A machine-learned model estimated all of the following values to approximate the stated functional; they are not calculations or measurements. Some random noise has been added.

Note that the surrogate r2SCAN minimum segregation energy (interface minus semiconductor interior, at the most favourable site) for an interface between Sc3RuC4 and Si(110) containing W at an interstitial site (remark: an idealized interface) is -1.79 eV.
We report the surrogate r2SCAN bulk-to-interface transfer energy (dopant energy at the best interface site minus that in the semiconductor) for an extra Hf atom between lattice sites placed at the ZrAg-on-Ge(001) interface (remark: an idealized interface) as about -4.0 eV.
Surrogate r2SCAN predicts the bulk-to-interface segregation energy for an interstitial vanadium atom at the interface of SiGe(110) with an overlayer of V (remark: an idealized interface) to be -2.36 eV.
Surrogate r2SCAN predicts the segregation energy per atom (most stable interface position minus a position inside the semiconductor) for Cl at an interstitial site placed at the NbO-on-Ge(111) interface (remark: an idealized interface) to be -3.66 eV.
For a system consisting of one N atom in an interstitial position at the junction of Zr5Si3 and Ge(110) (remark: an idealized interface), the surrogate r2SCAN segregation energy (energy change on moving the dopant from inside the semiconductor to its most stable interface site) is -2.32 eV.
As for Sn substituting for Si at an interface site in the ZrPt3 (relaxed from COD 1522858)/Si(111) stack (remark: an idealized interface), the best-site segregation energy (interface minus semiconductor interior) with surrogate r2SCAN comes out at about -0.6 eV.
Surrogate r2SCAN predicts the solute segregation energy (energy with the dopant at its preferred interface site less that with it in the semiconductor) for an interface between NbCo2Ga and Si(001) containing Al at an interstitial site (remark: an idealized interface) to be -1.7 eV.
